Surrogate-model predictions

ML-predicted r2SCAN+rVV10 gives Pnma Pt2Ge3(100) on R-3m PtCoO2(11-20) an interfacial work of separation of 2.58 J m⁻².

ML-predicted r2SCAN+rVV10 gives the Ir<sub>4</sub>Si<sub>5</sub>(001) (P2<sub>1</sub>/m)/SrBr<sub>2</sub>(100) (P4/n) interface (remark: this method failed a lab check: work of separation) an interfacial work of separation of 0.65 J m⁻².

ML-predicted r2SCAN+rVV10 predicts that I4/mcm Mo5Si3(101) on Pm-3m NbIr3(111) has an interfacial work of separation of 4.91 J m⁻².

ML-predicted r2SCAN+rVV10 predicts that the NbGa<sub>3</sub>(001) (I4/mmm)/Y<sub>2</sub>C(10-14) (R-3m) interface has an interfacial work of separation of 2.3 J m⁻².

ML-predicted r2SCAN+rVV10 gives the Zr<sub>3</sub>AlN(001) (Cmcm)/ZrSi(001) (Cmcm) interface an interfacial work of separation of 2.82 J m⁻².

ML-predicted r2SCAN+rVV10 gives the RuSb<sub>2</sub>(010) (Pnnm)/Ba<sub>3</sub>P<sub>4</sub>(110) (Fdd2) interface an interfacial work of separation of 0.86 J m⁻².

ML-predicted r2SCAN+rVV10 predicts that the TbHg(110) (Pm-3m)/Cr(100) (Im-3m) interface has an interfacial work of separation of 2.57 J m⁻².

ML-predicted r2SCAN+rVV10 gives the TbHg(100) (Pm-3m)/NdS<sub>2</sub>(100) (P2<sub>1</sub>/c) interface (remark: this method failed a lab check: work of separation) an interfacial work of separation of 2.22 J m⁻².

ML-predicted r2SCAN+rVV10 gives the TiAl<sub>3</sub>(112) (I4/mmm)/Sr<sub>2</sub>Ge(001) (Pnma) interface (remark: this method failed a lab check: work of separation) an interfacial work of separation of 1.35 J m⁻².

ML-predicted r2SCAN+rVV10 gives the PdSe<sub>2</sub>(001) (Pbca)/KNbO<sub>3</sub>(010) (Amm2) interface an interfacial work of separation of 0.36 J m⁻².

ML-predicted r2SCAN+rVV10 gives Fm-3m Al(110) on P6/mmm YSi2(11-20) an interfacial work of separation of 1.37 J m⁻².

ML-predicted r2SCAN+rVV10 gives the Mo(110) (Im-3m)/InNbO<sub>4</sub>(010) (P2/c) interface (remark: this method failed a lab check: work of separation) an interfacial work of separation of 2.31 J m⁻².